Crystal; Symmetry; Method; Lattice contribution to the static dielectric constant
BaCu2(PO4)2; P21/m; ML-r2SCAN+U and HSE06; 6
NaScP2O7 (sodium scandium diphosphate); #4; ML-DFT (r2SCAN); 5
Sr3MgGe2; #26; ML-DFT (r2SCAN); 12
MnMgSrO3; #44; ML-r2SCAN+U and HSE06; 12
ordered Cs0.5Rb0.5Ag3S2; #2; ML-DFT (r2SCAN); 7
SbHfO4; #88; ML-DFT (r2SCAN); 47
InCd2AgS4; #121; ML-r2SCAN and r2SCAN+rVV10; 3.0
AgLaBaTeS2; #63; ML-r2SCAN and r2SCAN+rVV10; 8
Ga2SbIrSeS3; #29; ML-DFT (r2SCAN); 3.9
Ti3Ga2Zn3O12; #5; ML-DFT (r2SCAN); 18
Rb6Si2O7; P21/c; ML-DFT (r2SCAN); 5
Sc2CrHfS6; R3; ML-DFT (r2SCAN); 11
BiBaO2Br; #63; ML-DFT (r2SCAN); 8
Sn3Mg2O8; #12; ML-r2SCAN+U and HSE06; 5
GaPSe2S2; #5; ML-r2SCAN and r2SCAN+rVV10; 2.6
Dy7C2OI12; P-1; ML-r2SCAN+U and HSE06; 5